Calculated results with some random noise added

approximate HSE06 predicts that the (C$_\text{Ge}$ + Ga$_\text{Ge}$) complex in diamond-cubic Ge has an E$_b$ for C$_\text{Ge}^{×}$ + Ga$_\text{Ge}$′ -> (C$_\text{Ge}$–Ga$_\text{Ge}$)′ (energy released on pairing) of 0.15 eV.
approximate HSE06 gives the (As$_\text{N}$ + Zn$_\text{Ga}$) complex in wurtzite GaN in P6$_3$mc (remark: As_N–Zn_Ga(+3) can rearrange into a lower defect; As_N–Zn_Ga can rearrange into a lower defect) an E$_b$ for As$_\text{N}^{•}$ + Zn$_\text{Ga}^{×}$ + 2 h⁺ -> (As$_\text{N}$–Zn$_\text{Ga}$)$^{•••}$ (energy released on pairing) of 1.26 eV.
approximate HSE06 predicts that In on Ga's site next to In on Ga's site in zinc-blende GaAs in F-43m has an E$_b$ for Fermi level at the valence band maximum (energy released on pairing) of -0.28 eV.
approximate HSE06 gives the (Ba$_\text{Hf}$ + Zr$_\text{Hf}$) complex in monoclinic HfO$_2$ in P2$_1$/c (remark: the host may rearrange around Ba_Hf–Zr_Hf(+1); a lower state of Ba_Hf–Zr_Hf(+1) may be missing; the host may rearrange around Ba_Hf(+1); a lower state of Ba_Hf(+1) may be missing) an E$_b$ for Ba$_\text{Hf}^{•}$ + Zr$_\text{Hf}^{×}$ -> (Ba$_\text{Hf}$–Zr$_\text{Hf}$)$^{•}$ (energy released on pairing) of 0.34 eV.
approximate HSE06 predicts that the (Se$_\text{Si}$ + Se$_\text{Si}$) complex in diamond cubic Si has an E$_b$ for Se$_\text{Si}^{•}$ + Se$_\text{Si}^{•}$ -> (Se$_\text{Si}$–Se$_\text{Si}$)$^{••}$ (energy released on pairing) of 1.68 eV.
approximate HSE06 predicts that the (S$_\text{O}$ + Zr$_\text{Si}$) complex in alpha-quartz SiO$_2$ in P3$_2$21 (remark: S_O–Zr_Si(+3) may not be converged; S_O(+2) may not be converged; the host may rearrange around S_O(+2)) has an E$_b$ for S$_\text{O}^{••}$ + Zr$_\text{Si}^{×}$ + h⁺ -> (S$_\text{O}$–Zr$_\text{Si}$)$^{•••}$ (energy released on pairing) of 2.61 eV.
approximate HSE06 predicts that Ag on Zn's site next to N on O's site in wurtzite ZnO in P63mc has an E$_b$ for neutral defects (energy released on pairing) of 0.81 eV.
approximate HSE06 predicts that the (Si$_\text{Ga}$ + Zr$_\text{Ga}$) complex in beta-Ga$_2$O$_3$ has an E$_b$ for Fermi level in the middle of the gap (energy released on pairing) of -0.35 eV.
approximate HSE06 predicts that the (Hf$_\text{Al}$ + Zr$_\text{Al}$) complex in wurtzite AlN has an E$_b$ for Fermi level in the middle of the gap (energy released on pairing) of -0.43 eV.
approximate HSE06 gives the (B$_\text{Si}$ + B$_\text{Si}$) complex in 3C-SiC an E$_b$ for neutral defects (energy released on pairing) of 0.47 eV.
approximate HSE06 predicts that the (La$_\text{Al}$ + V$_\text{O}$) complex in corundum (Al$_2$O$_3$) has an E$_b$ for La$_\text{Al}^{×}$ + V$_\text{O}^{••}$ -> (La$_\text{Al}$–V$_\text{O}$)$^{••}$ (energy released on pairing) of 2.83 eV.